ML-r2SCAN+rVV10 predicts that a NiAl(110)/brookite-structured TiO2(110) stack (remark: this method failed a lab check) has a min(W_sep, 2γ_metal) of 1.0 J/m^2.

ML-r2SCAN+rVV10 gives Pb(001) on C(110) (diamond structure) (remark: this method failed a lab check) a min(W_sep, 2γ_metal) of 0.9 J/m^2.

ML-r2SCAN+rVV10 predicts that Re(0001) on Y2Si2O7(110) (thortveitite structure) (remark: this method failed a lab check) has a min(W_sep, 2γ_metal) of 1.2 J/m^2.

ML-r2SCAN+rVV10 gives a La(001)/Si-terminated W5Si3(110) stack (remark: this method failed a lab check) a min(W_sep, 2γ_metal) of 1.7 J/m^2.

ML-r2SCAN+rVV10 gives a NiAl(110)/TaB(101) stack (remark: this method failed a lab check) a min(W_sep, 2γ_metal) of 3.6 J/m^2.

ML-r2SCAN+rVV10 predicts that Tl(0001) on LaAlO3(11−20) (rhombohedral perovskite structure) (remark: this method failed a lab check) has a min(W_sep, 2γ_metal) of 0.6 J/m^2.

ML-r2SCAN+rVV10 gives a Ta(110)/Re-terminated ReB2(0001) stack (remark: this method failed a lab check) a min(W_sep, 2γ_metal) of 6 J/m^2.

ML-r2SCAN+rVV10 gives a Ba(110)/LiNbO3(11−20) stack (remark: this method failed a lab check) a min(W_sep, 2γ_metal) of 0.8 J/m^2.